At the ML-r2SCAN+rVV10 level, monoclinic ErICl2 [#12] shows a conduction-band density-of-states effective mass of 2.3 m_0.
According to ML-r2SCAN+U, monoclinic Ca2LuWO6 [#12] has a conduction-band density-of-states effective mass of 2.0 m_0.
At the ML-r2SCAN+rVV10 level, Rb2PbI4 [Cmmm] shows a conduction-band density-of-states effective mass of 1.0 m_0.
At the ML-r2SCAN+rVV10 level, tetragonal CsTl2NaCl4 [#111] shows a conduction-band density-of-states effective mass of 0.9 m_0.